# Estimates from a network trained on simulations for known or invented materials

- C8H8Se2 (P21/c), C vacancy: ML-r²SCAN+rVV10 with HSE06 band edges (remark: further charges may be stable) (+1/0) defect level above the top of the valence band 0.01 eV
- CaGeIrO5 (C2/c): ML-r²SCAN rigidity modulus 48.5 GPa
- Rb6SbPO8 (P2/m): ML-HSE ε∞ 2.53
- Hg in Ni at 700 K: ML-r²SCAN free energy change per solute atom on segregation from the bulk to grain boundaries -0.79 eV
- amorphous S97Ti3 oxynitride with 12% N: an ML model of a learned potential density 2.97 g/cc
- ScMoO4 (I41md): ML-HSE ε∞ 5.44
- junction between In0.4375Ga0.5625As and In0.4375Al0.5625As0.3125Sb0.6875, pseudomorphic on In0.25Al0.75As(001): ML-HSE06+SOC (remark: this method failed a lab check) valence band lineup (first layer measured from the second layer) -0.60 eV
- Ag5OF5 (C2/m): ML-r²SCAN compression modulus 66 GPa
- NaSrAlAs2 (P21/c): ML-r²SCAN isotopically pure average lattice thermal conductivity at 300 K (r2SCAN, BTE) 2.39 W/m-K
- Rh5Ni3ScCa15 (Cmmm): ML-r²SCAN compression modulus 37.1 GPa
- amorphous La56Si44 oxynitride with 13% N: ML-r²SCAN (remark: a learned potential made the glass) form. energy -3.16 eV atom⁻¹
- ordered Mg0.4Hg0.2Cd0.4Se (I-4m2): ML-r²SCANh (remark: without LO-TO splitting) highest optical phonon frequency at Γ 309 cm⁻¹